Estimates for ideal, clean interfaces

We ran estimated r²SCAN+rVV10 on PtTe₂ (0001) [P3̄m1] with a TiIr₃ (111) [Pm3̄m] overlayer and found that its work per unit area to separate the interface into two free surfaces is 2 J/m².
When P63/mcm Y5Ge3(0001) on Pmmn Cu3Al(001) is calculated with estimated r²SCAN+rVV10, the work per unit area to separate the interface into two free surfaces is 2.5 J/m².
When BN (110) [F4̄3m] with a NaN₃ (112̄0) [R3̄m] overlayer is calculated with estimated r²SCAN+rVV10, the work per unit area to separate the interface into two free surfaces is 0.6 J/m².
We ran estimated r²SCAN+rVV10 on Sb(0001) on HfO2(001) (baddeleyite structure) (remark: this method failed a lab check: a work of adhesion's change between two substrates) and found that its reversible work per unit area to separate the interface into two free surfaces is 0.5 J/m².
We ran estimated r²SCAN+rVV10 on Pm-3m ScF3(100) on P4/nmm NdOCl(001) and found that its work per unit area to separate the interface into two free surfaces is 0.8 J/m².
We ran estimated r²SCAN+rVV10 on LuPd (100) [Pm3̄m] with a TiAl (101) [P4/mmm] overlayer and found that its work per unit area to separate the interface into two free surfaces is 3.1 J/m².
We ran estimated r²SCAN+rVV10 on Hf₃Te₂ (001) [I4/mmm] with an YSi (001) [Cmcm] overlayer and found that its work per unit area to separate the interface into two free surfaces is 0.8 J/m².
When P63/mmc V2AlC(0001) on P-3m1 Ti2O(10-10) is calculated with estimated r²SCAN+rVV10, the work per unit area to separate the interface into two free surfaces is 5.4 J/m².
When AlInN₂ (010) [Pmc2₁] [wurtzite (10-10)] with a Mo₃Si (100) [Pm3̄n] overlayer is calculated with estimated r²SCAN+rVV10 (remark: this method failed a lab check: work of separation), the work per unit area to separate the interface into two free surfaces is 2.9 J/m².
When P4/mmm CuAu(101) on Pm-3m NbIr3(100) is calculated with estimated r²SCAN+rVV10, the work per unit area to separate the interface into two free surfaces is 3.9 J/m².
We ran estimated r²SCAN+rVV10 on Cs₂ZrCl₆ (110) [Fm3̄m] with a LiAlGe (110) [F4̄3m] overlayer and found that its work per unit area to separate the interface into two free surfaces is 0.3 J/m².
We ran estimated r²SCAN+rVV10 on the Al₃Sc (111)/Mo₂C (101) interface (remark: this method has passed no lab check, and failed one on pairs that react) and found that its reversible work per unit area to separate the interface into two free surfaces is 3.5 J/m².
When Pd₇Se₂ (101̄) [P2₁/c] with a PdGa (100) [P2₁3] overlayer is calculated with estimated r²SCAN+rVV10, the work per unit area to separate the interface into two free surfaces is 2.7 J/m².
We ran estimated r²SCAN+rVV10 on PbF₂ (111) [Fm3̄m] with a SrIn₂P₂ (0001) [P6₃/mmc] overlayer and found that its work per unit area to separate the interface into two free surfaces is 0.5 J/m².
We ran estimated r²SCAN+rVV10 on the Rh (001)/Y-terminated YB₂ (0001) interface (remark: this method has passed no lab check, and failed one on pairs that react) and found that its reversible work per unit area to separate the interface into two free surfaces is 4.7 J/m².
When Fm-3m LaSb(100) on Fd-3m HfW2(111) is calculated with estimated r²SCAN+rVV10, the work per unit area to separate the interface into two free surfaces is 2.5 J/m².